Au3Ni in Cmcm, No. 63
functional: ML-r²SCAN
shear modulus: 30.1 GPa

Pb6Pd9YS2 in P-3, No. 147
functional: ML-r²SCAN
shear modulus: 21.6 GPa

Cu2Ir3RuAs3 in P-31m, No. 162
functional: ML-r²SCAN
shear modulus: 59 GPa

Sc7Ir2Te2 in Imm2
functional: ML-r²SCAN
shear modulus: 38.4 GPa

FeK4Te3 in P213, No. 198
functional: ML-r²SCAN
shear modulus: 8.0 GPa

GaZn2AgSe2S2 in Cm, No. 8
functional: ML-r2SCAN+rVV10
shear modulus: 22.6 GPa

MgSc2BiO in P4/mmm, No. 123
functional: ML-r²SCAN
shear modulus: 34.1 GPa

SnGa8Zn6 in R-3, No. 148
functional: ML-r²SCAN
shear modulus: 17.0 GPa